These calculated values have been blurred a little, so none is exact

Formula  Space group  System  Functional  Diffusion barrier (in all three dimensions) [eV]
Al2O3  R-3c  interstitial Zn carrying total charge +2, corundum  approximate r2SCAN  2.07